Machine-learning estimates, not calculations

## polar orthorhombic hafnium(IV) oxide in Pca2<sub>1</sub>, (Sc<sub>Hf</sub> + W<sub>Hf</sub>) complex
ML-HSE06 results
pair binding energy (Sc<sub>Hf</sub>[−] + W<sub>Hf</sub>[6−] → (Sc<sub>Hf</sub>-W<sub>Hf</sub>)[7−], positive = bound): -0.64 eV

## 3C-carborundum, (Zn<sub>Si</sub> + Li<sub>i</sub>) complex
ML-predicted HSE06 results
remark: shallow levels aren't counted
(−/0) acceptor level above the valence band: 0.5 eV

## diamond cubic elemental silicon in Fd-3m, pair made of interstitial Cr and interstitial vanadium
estimated HSE06 results
pair binding energy (Cr<sub>i</sub>[+] + vanadium<sub>i</sub>[0] → (Cr<sub>i</sub>-vanadium<sub>i</sub>)[+], positive = bound): 1.03 eV

## monoclinic zirconium(IV) oxide in P2<sub>1</sub>/c, (As<sub>O</sub> + K<sub>Zr</sub>) complex
ML-HSE06 results
pair binding energy (As<sub>O</sub>[−] + K<sub>Zr</sub>[3−] → (As<sub>O</sub>-K<sub>Zr</sub>)[4−], positive = bound): -0.33 eV